ML estimates:

Calculations on NaSi2(AsO4)3 (P1) with ML-r2SCAN+rVV10 yield a bulk modulus of 74 GPa.